Machine-learning estimates, not calculations

When the manganese–cobalt complex (Mn_Hf–Co_i) in monoclinic hafnium oxide (P21/c, #14) is calculated with ML-hybrid DFT (HSE06) (remark: shallow levels aren't counted), the donor level (1+/0) above E_v is 2.39 eV. When the oxygen–vacancy complex (O_Al–Va_Al) in α-alumina is calculated with ML-predicted hybrid DFT (HSE06) (remark: shallow levels aren't counted), the acceptor ionization energy (0/1−) is 1.72 eV.